Compound, Space group, System, Method, Result
Ca2V6B3O24, P1, -, ML-r2SCAN, hole effective mass m_h* 11.2 m0
Rb2Na2ZrSe2S2, "C2, #5", -, ML-r²SCAN+rVV10, hole effective mass m_h* 2.27 m0
Tl3USn2Se6, "C2/m, #12", -, ML-r²SCAN+rVV10, hole effective mass m_h* 0.69 m0
calcium antimonide, "P2_13, #198", -, ML-r2SCAN, hole effective mass m_h* 0.48 m0
HfZrAg6H14, "P-3m1, #164", -, ML-r2SCAN, hole effective mass m_h* 0.62 m0
Ra2MnO4, P21/c, -, ML-r²SCAN+U, hole effective mass m_h* 13.9 m0
Y2MgCrO6, "P-1, #2", -, ML-r²SCAN+U, hole effective mass m_h* 6.8 m0
K2BeSiS4, "Fddd, #70", -, ML-r2SCAN, hole effective mass m_h* 1.63 m0
NaLiY2Se4, Imma, -, ML-r2SCAN, hole effective mass m_h* 0.87 m0
MgAl2In9Sb3Se4S6, P-3m1, -, ML-r²SCAN+rVV10, hole effective mass m_h* 0.53 m0
C6H6Br2O3, "C2/c, #15", -, ML-r²SCAN+rVV10, hole effective mass m_h* 5.2 m0
Pu3NiBi2RuO12, "P-1, #2", -, ML-r²SCAN+U, hole effective mass m_h* 5.1 m0
TlBiW2O8, "I-4, #82", -, ML-r²SCAN+rVV10, hole effective mass m_h* 1.43 m0
lithium aluminum selenide, "P3m1, #156", -, ML-r2SCAN, hole effective mass m_h* 1.10 m0
SrCaTeSe, Pmmn, -, ML-r²SCAN+rVV10, hole effective mass m_h* 0.62 m0
Cs3Ti2Br9, P21, -, ML-r²SCAN+U+rVV10, hole effective mass m_h* 12.5 m0
C20H22Be2N2O2, "P-1, #2", -, ML-r²SCAN+rVV10, hole effective mass m_h* 6.9 m0
TlCaSeCl, "Cmcm, #63", -, ML-r²SCAN+rVV10, hole effective mass m_h* 0.62 m0
SrI2·H2O, Pnma, -, ML-r2SCAN, hole effective mass m_h* 1.23 m0
MgAlIO6, "P-31c, #163", -, ML-r2SCAN, hole effective mass m_h* 5.8 m0
Bi2AsSe2, "C2/m, #12", -, ML-r²SCAN+rVV10, hole effective mass m_h* 0.33 m0
CsCCl4HO5, "Cc, #9", -, ML-r2SCAN, hole effective mass m_h* 15.6 m0
zinc orthotitanate, "R-3, #148", -, ML-r2SCAN, hole effective mass m_h* 5.2 m0
Rb3YSc2S6, "C2/m, #12", -, ML-r2SCAN, hole effective mass m_h* 0.83 m0
Al10In5Ag15Se18S12, "Cm, #8", carriers: holes, "ML-HSE06 with spin-orbit coupling where it matters, averaged at 300 K, over all directions", HSE06 mean hole effective mass m_h* 1.12 m0
AlGa3Fe4P6O21, "P1, #1", -, ML-r²SCAN+U, hole effective mass m_h* 28.7 m0
NiZr(AsO4)2, "I-4m2, #119", -, ML-r²SCAN+U, hole effective mass m_h* 4.3 m0
Be2SiON2, "P6_3mc, #186", -, ML-r2SCAN, hole effective mass m_h* 1.36 m0
Rb3ScNp2Te6, "C2/m, #12", -, ML-r²SCAN+rVV10, hole effective mass m_h* 1.09 m0
KBiSnO4, P21/m, -, ML-r2SCAN, hole effective mass m_h* 3.23 m0
NaMg2GaTe4, "Pnma, #62", -, "ML-r²SCAN, averaged at 300 K, over all directions", mean hole effective mass m_h* 1.06 m0
Na2Li3Ce3AgBr18, "C2/c, #15", -, ML-r²SCAN+rVV10, hole effective mass m_h* 6.7 m0